Learned estimates of DFT results (not first-principles results).

When V2Co3Pt3 intermetallic (Pmmm, #47) is calculated with ML-r2SCAN, the plasma frequency is 3.5 eV.
When SrCu13Ni14Pd13 intermetallic (R-3m, #166) is calculated with ML-r2SCAN, the plasma frequency is 3.6 eV.
We ran ML-r2SCAN on La6PdAg2 intermetallic (P-6m2, #187) and found that its plasma frequency is 2.2 eV.
We ran ML-r2SCAN on Be12SiB6 (P3m1, #156) and found that its plasma frequency is 4.5 eV.
We ran ML-r2SCAN on LaYCu10 intermetallic (Pmmm, #47) and found that its plasma frequency is 4.8 eV.
We ran ML-r2SCAN on Sc17Fe4Cu12Rh3 intermetallic (I4/mmm, #139) and found that its plasma frequency is 3.2 eV.
We ran ML-r2SCAN on TaHf4 intermetallic (P4/mbm, #127) and found that its plasma frequency is 3.9 eV.
We ran ML-r2SCAN on GeSb (I4mm, #107) and found that its plasma frequency is 8.0 eV.
We ran ML-r2SCAN on Ho3Ru2Ge4 (holmium ruthenium germanide) (C2/m, #12) and found that its plasma energy in r2SCAN is 2.7 eV.
We ran ML-r2SCAN on ErCu8Al4 intermetallic (I4/mmm, #139) and found that its plasma frequency is 4.9 eV.
We ran ML-r2SCAN on Ca2Mn2Sn3 intermetallic (C2/m, #12) and found that its plasma frequency is 2.4 eV.
When Hf2Rh intermetallic (Pnma, #62) is calculated with ML-r2SCAN, the plasma frequency is 2.9 eV.